These calculated values have been blurred a little, so none is exact

A vacant W site with interstitial H as its nearest neighbour in bulk 2H-WSe2 was studied in approximate HSE06 (remark: at or just beyond a band edge in HSE06), where its ε(-2/-3) − E_V equals 0.61 eV. Within approximate HSE06, Lu replacing a Hf atom next to a Si atom occupying a Hf site in monoclinic HfO2 is found to have a pair binding energy at total charge -1 of 0.4 eV. Within approximate r2SCAN, chlorine migration by the vacancy mechanism in MgO (space group Fm-3m) (rock-salt, on O's site, paired with a vacancy of O, charge +1) (remark: At the highest saddle the closed shell isn't the lowest electronic state) is found to have an energy barrier for diffusion (excluding formation) (in all three dimensions) of 5.17 eV. B substituting Ga and migrating via a Ga vacancy, q = -3 in zinc-blende GaAs was studied in approximate r2SCAN, where its migration barrier (in all three dimensions) equals 2.45 eV.